Estimated by a model fitted to DFT

1. TbAsO4(100) deposited on YPO4(100): ML-r²SCAN+rVV10 work of separation W_sep 1.77 J m-2
2. TiNb3O6(10-11) deposited on SrCN2(01-12): ML-r²SCAN+rVV10 work of separation W_sep 1.51 J m-2
3. P63mc MoN(11-20) on Cmc21 Ge2ON2(100): ML-r²SCAN+rVV10 (remark: this method failed a lab check: work of separation) work of separation W_sep 3.44 J m-2
4. Pnma Pt3Ge2(100) on Fm-3m CeO2(111): ML-r²SCAN+rVV10 (remark: this method failed a lab check: work of separation) work of separation W_sep 1.35 J m-2
5. V(110)–anatase-structured TiO2(001) interface: ML-r²SCAN+rVV10 (remark: this method failed a lab check: a work of adhesion's change between two substrates) work of separation W_sep 2.99 J m-2
6. Nb3Sn(111) deposited on GaP(100): ML-r²SCAN+rVV10 (remark: this method failed a lab check: work of separation) work of separation W_sep 3.05 J m-2
7. GeS(100) deposited on KN3(001): ML-r²SCAN+rVV10 work of separation W_sep 0.21 J m-2
8. Nb2GaC(10-10) deposited on AgGaTe2(101): ML-r²SCAN+rVV10 (remark: this method failed a lab check: work of separation) work of separation W_sep 1.13 J m-2
9. CaH2(100) deposited on Rb2SnCl6(100): ML-r²SCAN+rVV10 work of separation W_sep 0.25 J m-2
10. Pm-3m YZn(110) on I4/mcm CuAl2(110): ML-r²SCAN+rVV10 work of separation W_sep 2.47 J m-2
11. TiSi2(001) [Cmcm] deposited on PtS(101): ML-r²SCAN+rVV10 (remark: this method failed a lab check: work of separation) work of separation W_sep 2.06 J m-2
12. P42/nmc Nb4O5(101) on Pnma IrSi(101): ML-r²SCAN+rVV10 work of separation W_sep 2.74 J m-2
13. Au(111)–Sr-terminated SrZrO3(010) interface: ML-r²SCAN+rVV10 (remark: this method failed a lab check: a work of adhesion's change between two substrates) work of separation W_sep 0.86 J m-2
14. Hf2S(0001) deposited on AlAs(100): ML-r²SCAN+rVV10 (remark: this method failed a lab check: work of separation) work of separation W_sep 2.79 J m-2
15. Ta2C(0001) deposited on NaF(100): ML-r²SCAN+rVV10 (remark: this method failed a lab check: work of separation) work of separation W_sep 0.42 J m-2
16. NbAu2(10-10) deposited on Cu6Sn5(100): ML-r²SCAN+rVV10 work of separation W_sep 3.2 J m-2